Estimates for ideal, clean interfaces

When ErSb(100) [Fm-3m] on an AuSn(0001) [P63/mmc] substrate is calculated with surrogate r2SCAN+rVV10, the ideal work of separation is 1.46 J/m^2.
We ran surrogate r2SCAN+rVV10 on Pb(111) deposited on La2SiO5(−101) (remark: this method failed a lab check: a work of adhesion's change between two substrates) and found that its ideal work of separation is 0.48 J/m^2.